Surrogate-model predictions for known or invented materials

[an ML model of the study of adsorption in HSE06 (starting from r²SCAN's structures)] Zr3Zn4Ga2Pt3 (Pm-3m), (110) surface: Ead of O using HSE06 = -2.3 eV
[ML-r2SCAN meta-GGA] ZrCaO₃ (Pbcm, no. 57): r2SCAN high-frequency relative permittivity = 4.3
[ML-r²SCAN+rVV10] monolayer SnO on TaS2: work of adhesion W_adh for rigid separation = 0.3 J m⁻²
[ML-r²SCAN+rVV10] double-layer Pd₂SbTe₂ (remark: this method failed a lab check): work of adhesion (Wad) = 0.59 J m⁻²
[ML-r2SCAN meta-GGA] SnTaAs₃O₁₂ (R3c, no. 161): effective mass of a hole (m*h) = 7 m0
[ML-r2SCAN meta-GGA] AuLa₂Rb₃S₄ (R3̄m, no. 166): shear modulus = 17 GPa
[ML-r2SCAN meta-GGA] Pr₂Ca (I4/mmm, no. 139): bare plasma frequency ωpl = 2.7 eV
[ML-r²SCAN, quasi-harmonic to first order] SbBO₃ (Cc, no. 9): r2SCAN-calculated average linear thermal expansivity at T = 300 K = 9 10⁻⁶/K